# Output of a DFT surrogate for possibly hypothetical materials

crystal  symmetry  functional  remark  result
amorphous Te-Ge-S (22 at.% Ge and 13 at.% S, balance Te)  -  ML-r²SCAN+rVV10  a learned potential made the glass  average atomic coordination 2.5
orthorhombic Fe<sub>3</sub>Ni<sub>9</sub>Mo  Cmcm  ML-DFT-r2SCAN  -  stiffness coefficient c<sub>33</sub> 333 GPa